# Learned estimates of DFT results for real and hypothetical materials (not calculations)

Calculations on a solid solution of oxygen in rhodium at a temperature of 400 K with ML-r2SCAN yield a grain boundary segregation free energy of -1.2 eV.

Calculations on the (101) surface of Te5PdRh (P2/m) with ML-r²SCAN+rVV10 yield a work function Φ of 5.0 eV.

With ML-r²SCAN+U and HSE06, we obtain for NaNi2AtO6 (R3) an ion-clamped dielectric constant of 5.1.

Calculations on the (130) BaYCuTe2S surface (Cmcm) (from the bulk band edges) with ML-HSE06 yield an ionization potential (IP) of 4.3 eV.

Calculations on the ML PdS2/Fe(100) interface with ML-r²SCAN+rVV10 yield a rigid work of separation of 4.2 J m-2.

With ML-r²SCAN+rVV10, we obtain for Cs2InBi (I4_1cd) a CBM effective mass of 0.5 m_0.

Calculations on nickel incorporated on the lanthanum sublattice (Ni_La) in LaYScAlO6 (P-1) with ML-r²SCAN with HSE06 band edges (remark: further charges may be stable) yield an ε(+/0) − Ev of 1.1 eV.

With ML-HSE06, we obtain for bismuth on the sulfur site (Bi_S) in BaBiBS4 (P2_1/m) (remark: further charges may be stable) an ε(+/0) − Ev of 1.3 eV.

With ML-r2SCAN, we obtain for Ca4CoO4S (P3m1) a compression modulus of 99 GPa.

Calculations on Zr3TiGa8O20 (P4_2/nmc) with ML-r2SCAN (remark: without LO-TO splitting) yield a top zone-centre optical mode of 838 cm⁻¹.

Calculations on the InGaP (In content 81.25%)/Al0.625Ga0.375As0.5P0.5 interface on a (001) In0.8125Al0.1875As substrate with ML-HSE06 with spin–orbit coupling (remark: this method failed a lab check) yield a conduction band offset ΔEc (positive if lower in In0.8125Ga0.1875P) of 0.2 eV.

With ML-r2SCAN, we obtain for the (111) ScGa3O6 surface (Ia-3) a surface formation energy of 1.0 J m-2.